compound	space group	system	method	remark	transition level above valence band (+1/0) [eV]
rhombohedral Nb$_{4}$SnSr$_{6}$O$_{18}$	No. 166	fluorine replacing oxygen (F$_{O}$)	ML-HSE06	further charges may be stable	4.14
CaMg3HfN4	I41/a	Tm on Mg's site	ML-HSE06	further charges may be stable; 4f levels left out	3.19
CaS	Fm-3m	Si on S's site	ML-HSE06	further charges may be stable	1.34
BaMg2F6	P213	F vacancy	ML-HSE06	further charges may be stable	7.69
monoclinic TaMgLaSrO$_{6}$	No. 7	neodymium replacing magnesium (Nd$_{Mg}$)	ML-r2SCAN with HSE06 band edges	further charges may be stable; 4f levels left out	5.08
triclinic Nb$_{2}$Bi$_{4}$O$_{11}$	No. 2	missing oxygen atom (v$_{O}$)	ML-r2SCAN with HSE06 band edges	further charges may be stable	2.98
rhombohedral MgB$_{9}$N	No. 166	sulfur replacing nitrogen (S$_{N}$)	ML-HSE06	further charges may be stable	2.38
rhombohedral Ag$_{3}$K$_{3}$As$_{2}$	No. 166	strontium replacing silver (Sr$_{Ag}$)	ML-HSE06	further charges may be stable	1.50
tetragonal CaB$_{2}$C$_{2}$	No. 140	nitrogen replacing carbon (N$_{C}$)	ML-r2SCAN with HSE06 band edges	further charges may be stable	0.95
tetragonal Ba$_{4}$SbAsO	No. 107	lanthanum replacing barium (La$_{Ba}$)	ML-HSE06	further charges may be stable	1.30
tetragonal Cs3TaP8	I4/mcm, #140	phosphorus on the tantalum site	ML-DD-RSH-CAM	further charges may be stable	0.53
hexagonal Hf$_{2}$N$_{2}$S	No. 194	missing nitrogen atom (v$_{N}$)	ML-DD-RSH-CAM	further charges may be stable	1.81
YInS3	Pnma	Br on S's site	ML-r2SCAN+rVV10 with HSE06 band edges	further charges may be stable	2.49
AlGaAs2	R3m	O on As's site	ML-HSE06	further charges may be stable	1.00
tetragonal CdMgGe$_{2}$As$_{4}$	No. 82	aluminum replacing magnesium (Al$_{Mg}$)	ML-HSE06	further charges may be stable	1.09
hexagonal ZnO	No. 186	aluminum replacing zinc (Al$_{Zn}$)	ML-HSE06	further charges may be stable	2.47
In4As3P	P-43m	interstitial H	ML-r2SCAN+rVV10 with HSE06 band edges	further charges may be stable	0.65
monoclinic Tb$_{3}$OPSe$_{2}$	No. 12	selenium-on-phosphorus antisite defect (Se$_{P}$)	ML-r2SCAN with HSE06 band edges	further charges may be stable; 4f levels left out	1.74
rhombohedral LiAsF$_{6}$	No. 148	missing fluorine atom (v$_{F}$)	ML-HSE06	further charges may be stable	4.90
rhombohedral InSbO$_{3}$	No. 160	missing oxygen atom (v$_{O}$)	ML-HSE06	further charges may be stable	1.97
tetragonal LiSiClO$_{2}$	No. 134	oxygen interstitial (O$_{i}$)	ML-HSE06	further charges may be stable	1.14
tetragonal ordered CdTe$_{0.5}$Se$_{0.5}$	No. 122	fluorine replacing tellurium (F$_{Te}$)	ML-HSE06	further charges may be stable	1.46
orthorhombic Ca$_{3}$SrSi$_{2}$Se$_{4}$S$_{4}$	No. 40	strontium-on-selenium antisite defect (Sr$_{Se}$)	ML-HSE06	further charges may be stable	2.48
tetragonal LaLi$_{3}$N$_{2}$	No. 122	missing nitrogen atom (v$_{N}$)	ML-HSE06	further charges may be stable	2.41
rhombohedral InCdPSe	No. 160	selenium-on-phosphorus antisite defect (Se$_{P}$)	ML-HSE06	further charges may be stable	1.36
orthorhombic MgSiAsP	No. 24	missing phosphorus atom (v$_{P}$)	ML-HSE06	further charges may be stable	0.97
orthorhombic Ga$_{2}$CaS$_{4}$	No. 70	magnesium replacing gallium (Mg$_{Ga}$)	ML-HSE06	further charges may be stable	0.42
cubic Na$_{2}$Se	No. 225	interstitial hydrogen (H$_{i}$)	ML-r2SCAN+rVV10 with HSE06 band edges	further charges may be stable	1.72
hexagonal BN	No. 186	interstitial hydrogen (H$_{i}$)	ML-r2SCAN with HSE06 band edges	further charges may be stable	3.69
trigonal SiO$_{2}$	No. 154	phosphorus replacing silicon (P$_{Si}$)	ML-r2SCAN with HSE06 band edges	further charges may be stable	5.97
K2SeI6	P21/c	I vacancy	ML-HSE06	further charges may be stable	1.01
monoclinic C$_{8}$H$_{12}$N$_{2}$S$_{4}$	No. 14	missing nitrogen atom (v$_{N}$)	ML-DD-RSH-CAM	further charges may be stable	1.37